Compound & Space group & Case & Method & Remark & Result \\
\hline
B6As(01-12) [R-3m] with a K3As(0001) [P63/mmc] overlayer & - & - & ML-r2SCAN+rVV10 with HSE06 band edges & - & VBM of the film relative to the substrate 1.51 eV \\
B2 Mg3 O8 Pt1 & C2/m, No. 12 & (11-1) surface plane, from the bulk band edges & ML-HSE06 & - & ionization energy 7.53 eV \\
VRh3 on a 3C-SiC(100) substrate & - & - & ML-r2SCAN with HSE06 band edges & this method failed a lab check & n-type SBH 0.75 eV \\
Cu1 Mg1 Ni9 Y4 & Imm2, No. 44 & - & ML-r2SCAN & - & plasma frequency ω_p 2.59 eV \\
1L α-In2Se3 (tetrahedral In down) contacted by In(101) & - & - & ML-r2SCAN+rVV10 with HSE06 band edges & this method failed a lab check & n-type SBH 0.15 eV \\
Ag3 Sr1 & P63/mmc, No. 194 & - & ML-r2SCAN & - & formation energy per atom -0.16 eV per atom \\
Yb on a GaSb(100) substrate & - & - & ML-r2SCAN & - & interfacial energy γ -2.48 J m-2 \\
Hg2 Sr1 & P6/mmm, No. 191 & - & ML-r2SCAN+rVV10 & - & predicted band-gap energy 0.00 eV \\
Br4 Li2 Sn1 & C2/m, No. 12 & - & ML-r2SCAN+rVV10 & - & effective hole mass 0.76 mₑ \\
As1 Ba1 Se3 & P21/c, No. 14 & I(Se) & ML-r2SCAN+rVV10 with HSE06 band edges & further charges may be stable & E(0/−1) - E_VBM 1.40 eV \\
Al1 Co2 La2 & Immm, No. 71 & - & ML-PBEsol & - & electrical resistivity at 300 K 115 micro-ohm cm \\
Sn1 Te4 V2 & C2/m, No. 12 & - & ML-r2SCAN+rVV10 & - & rigidity modulus 23.8 GPa \\
GaAs/In0.1875Al0.75Ga0.0625As0.5Sb0.5 heterostructure, (001) orientation, at the in-plane lattice constant of InAs & - & - & ML-HSE06 with spin–orbit coupling & this method failed a lab check & VBM of the first layer relative to the second layer 0.28 eV \\
Mo1 S4 Tl2 & Pnma, No. 62 & (112) surface plane & ML-r2SCAN+rVV10 & - & ionization energy 5.92 eV \\
a-Ge-As (16 at.% As, balance Ge) & - & - & ML-r2SCAN+rVV10 & a learned potential made the glass & formation energy per atom (E_form) 0.16 eV per atom \\
Ge1 Na1 O5 Sb1 & C2/c, No. 15 & - & ML-r2SCAN & - & formation energy per atom -1.82 eV per atom \\